Output of a DFT surrogate for real and hypothetical materials.

When NaLaOsH₆ [F4̄3m, No. 216] is calculated with ML-DFT-r2SCAN, the static εr is 13.4.

We ran ML-r²SCAN+U and HSE06 on AlCr₂TeO₆ [R3, No. 146] and found that its static εr is 13.3.

We ran ML-r²SCAN+U and HSE06 on CaCdO₄ [P2₁/c, No. 14] and found that its static εr is 9.5.

When SrCaMgGeSiO₇ [P2₁, No. 4] is calculated with ML-DFT-r2SCAN, the static εr is 9.7.

When C₁₈H₁₇BrO₂S [P1̄, No. 2] is calculated with ML-r²SCAN and r²SCAN+rVV10, the static εr is 3.78.

We ran ML-r²SCAN and r²SCAN+rVV10 on GaAlSe₃ [I4₁/amd, No. 141] and found that its static εr is 10.6.

When ZnHfNb₂O₈ [P312, No. 149] is calculated with ML-DFT-r2SCAN, the static εr is 41.5.

When SrAsO₃ [P1, No. 1] is calculated with ML-DFT-r2SCAN, the static εr is 8.4.

We ran ML-r²SCAN and r²SCAN+rVV10 on Hf₂TiSe₆ [C2/m, No. 12] and found that its static εr is 69.

We ran ML-DFT-r2SCAN on KYGe₂O₆ [C2/c, No. 15] and found that its static εr is 8.8.

We ran ML-DFT-r2SCAN on LaAuS₃ [Pbcm, No. 57] and found that its static εr is 16.9.

When HgGaInSe₄ [I4̄, No. 82] is calculated with ML-r²SCANh, the static εr is 12.1.

When ordered Mg₀.₅Hg₀.₅Si₀.₇₅Sn₀.₂₅As₂ [P1̄, No. 2] is calculated with ML-r²SCAN+rVV10, the static εr is 15.3.

When ordered CdS₀.₂₅Se₀.₇₅ [R3m, No. 160] is calculated with ML-r²SCAN and r²SCAN+rVV10, the static εr is 9.6.

When Rb14Te3As14Pd9 [C2] is calculated with ML-r²SCAN and r²SCAN+rVV10, the static εr is 11.3.

When Ac6OsO12 [R-3] is calculated with ML-r²SCANh, the static εr is 20.4.

When CuSnSbO₆ [P4₂nm, No. 102] is calculated with ML-DFT-r2SCAN, the static εr is 15.8.

We ran ML-DFT-HSE06 on LaScO₃ [Pnma, No. 62] and found that its static εr is 29.0.

When Bi₆O₈S [R3̄, No. 148] is calculated with ML-DFT-r2SCAN, the static εr is 33.3.

When Cu₃Ge₄O₁₀(OH)₂ [P1̄, No. 2] is calculated with ML-r²SCAN+U and HSE06, the static εr is 6.6.

When Rb₂Li₄Lu₄O₉ [C2/m, No. 12] is calculated with ML-DFT-HSE06, the static εr is 13.7.

We ran ML-DFT-HSE06 on AcHfTaO₆ [P2₁2₁2₁, No. 19] and found that its static εr is 23.2.

When (H₃O)SbTe₃O₁₂ [R3m, No. 160] is calculated with ML-DFT-r2SCAN, the static εr is 9.9.

We ran ML-r²SCANh on MgInGaGeN₄ [Pc, No. 7] and found that its static εr is 9.5.

When Na₂Ag₂Ge₃Te₃Se₂ [P2₁, No. 4] is calculated with ML-r²SCAN and r²SCAN+rVV10, the static εr is 19.4.

When ordered CsSe₀.₅S₁.₅ [C2/m, No. 12] is calculated with ML-r²SCAN and r²SCAN+rVV10, the static εr is 5.98.

We ran ML-DFT-r2SCAN on BaZn₂(PO₄)₂ [P2₁/c, No. 14] and found that its static εr is 7.0.

We ran ML-DFT-HSE06 on Zn4La3Al5O16 [R32] and found that its static εr is 18.7.

We ran ML-r²SCAN and HSE06 on Cu2Si3O8 [C2/m] and found that its static εr is 9.5.

When Na₃MoO₅ [P4₂/ncm, No. 138] is calculated with ML-r²SCAN+U and HSE06, the static εr is 6.50.

We ran ML-DFT-r2SCAN on Ti(AsO₄)F [C2/c, No. 15] and found that its static εr is 20.3.

When Ag₃Ni₂SbO₆ [P3₁12, No. 151] is calculated with ML-DFT-r2SCAN, the static εr is 9.6.